Surrogate-model predictions

At the surrogate HSE06 hybrid DFT level, a complex of C-site O and Si-site Sr in 4H-SiC in P63mc shows a binding energy (positive if they attract) (O_C(+2) + Sr_Si(0) → O_C–Sr_Si(+2)) of 2.36 eV.
At the ML-predicted HSE06 hybrid DFT level, a complex of an As-on-B antisite defect and As-site S in c-BAs (remark: shallow levels aren't counted) shows a transition level above valence band (+1/-1) of 1.6 eV.
According to surrogate HSE06 hybrid DFT, a complex of O-site P and a Ce monovacancy in ceria (CeO2) has a binding energy (positive if they attract) (P_O(-1) + v_Ce(-4) → P_O–v_Ce(-5)) of 0.57 eV.
According to estimated HSE06 hybrid DFT, a complex of Hf-site Nb and the vanadium interstitial in monoclinic HfO2 in P21/c has a binding energy (positive if they attract) (Fermi level at the host's own trapped hole's level) of -0.47 eV.
According to ML-predicted HSE06 hybrid DFT, a complex of Ca-site Li and Ca-site P in fluorite CaF2 (remark: shallow levels aren't counted) has a transition level above valence band (+3/+2) of 0.49 eV.
At the ML-HSE06 hybrid DFT level, a complex of Al-site As and La-site Ti in rhombohedral perovskite LaAlO3 (remark: shallow levels aren't counted) shows a transition level above valence band (0/-1) of 4.55 eV.
At the estimated HSE06 hybrid DFT level, a complex of Zr-site Li and Zr-site Sr in m-ZrO2 shows a binding energy (positive if they attract) (Fermi level at the host's own trapped hole's level) of 0.67 eV.
At the ML-HSE06 hybrid DFT level, a complex of Se at a substitutional site and the F interstitial in Si-I shows a binding energy (positive if they attract) (Se_Si(+1) + F_i(-1) → Se_Si–F_i(0)) of 1.09 eV.